scheelite calcium wolframate, neutral vacancy on the oxygen sublattice, O-rich conditions
functional: ML-r2SCAN meta-GGA
defect formation energy: 5.69 eV

Lu2HfN3 [P-3m1, trigonal], neutral vacancy on the hafnium sublattice, Hf-rich conditions
functional: ML-r2SCAN meta-GGA
defect formation energy: 3.44 eV

disodium sulfate [R3m, rhombohedral], neutral vacancy on the sodium sublattice, Na-rich conditions
functional: ML-r2SCAN meta-GGA
defect formation energy: 5.12 eV

V4Sn3 [Cmcm], neutral V vacancy, V-rich
functional: ML-r2SCAN meta-GGA
defect formation energy: 1.10 eV

Sc13Mn12Sb2W3Au4 [P4/mmm], neutral Mn vacancy, Mn-rich
functional: ML-r2SCAN meta-GGA
defect formation energy: 0.93 eV

Fe3AsO6 [Cm, monoclinic], neutral vacancy on the iron sublattice, Fe-rich conditions
functional: ML-r²SCAN+U
defect formation energy: 4.03 eV

Pu2C3-type dilanthanum tricarbide, neutral vacancy on the lanthanum sublattice, La-rich conditions
functional: ML-r2SCAN meta-GGA
defect formation energy: 2.47 eV

nickel(II) niobate [Pbcn, orthorhombic], neutral vacancy on the nickel sublattice, Ni-rich conditions
functional: ML-r2SCAN meta-GGA
defect formation energy: 5.26 eV

Ba6Zn23 [Fm-3m, cubic], neutral vacancy on the zinc sublattice, Zn-rich conditions
functional: ML-r2SCAN meta-GGA
defect formation energy: 0.42 eV

dibarium silicide [I4/mcm, tetragonal], neutral vacancy on the barium sublattice, Ba-rich conditions
functional: ML-r2SCAN meta-GGA
defect formation energy: 1.49 eV

BaZrTeO6 [P-31c, trigonal], neutral vacancy on the barium sublattice, Ba-rich conditions
functional: ML-r2SCAN meta-GGA
defect formation energy: 12.06 eV

diarsenic tritelluride [C2/m, monoclinic], neutral vacancy on the arsenic sublattice, As-rich conditions
functional: ML-r²SCAN+rVV10
defect formation energy: 1.13 eV